Learned estimates of DFT results for materials that may not exist (not first-principles results).

Formula & Space group & Case & Method & Vacuum work function [eV] \\
\hline
Hf$_{3}$Zr$_{2}$Sn$_{2}$(20$\bar{1}$) & #12 & - & ML-r2SCAN & 3.97 \\
Mn2RhPt & P4/mmm & (102) surface & ML-r2SCAN & 4.63 \\
MgRhSi$_{3}$(100) & #107 & - & ML-r2SCAN & 4.33 \\
Ru$_{5}$Ge(11$\bar{1}$) & #12 & - & ML-r2SCAN & 4.66 \\
Pd$_{2}$PtCu$_{4}$(0001) & #166 & - & ML-r2SCAN & 5.04 \\
Mg$_{6}$Bi$_{2}$As$_{3}$Se(001) & #12 & - & ML-r2SCAN+rVV10 & 4.41 \\
Ba$_{3}$Au$_{2}$Ga$_{9}$(011) & #71 & - & ML-r2SCAN & 3.33 \\
Sc$_{3}$Pd$_{2}$Zn(10$\bar{1}$3) & #164 & - & ML-r2SCAN & 3.47 \\
MgGa$_{5}$Ni$_{5}$Au$_{24}$(11$\bar{2}$0) & #160 & - & ML-r2SCAN & 4.80 \\
ZrFe$_{3}$Ni$_{21}$Sb$_{14}$(100) & #63 & - & ML-RPBE & 4.45 \\
TiZnFe$_{2}$(113) & #123 & - & ML-r2SCAN & 4.12 \\
BiGaO$_{2}$(100) & #4 & - & ML-r2SCAN+rVV10 & 4.02 \\
RhIrY2 & P4/mmm & (110) surface & ML-r2SCAN & 3.60 \\
ThAs$_{2}$(001) & #129 & - & ML-r2SCAN & 4.99 \\
HfPdGe(101) & #62 & - & ML-r2SCAN & 3.99 \\
Ti$_{2}$AlS(010) & #63 & - & ML-r2SCAN & 3.87 \\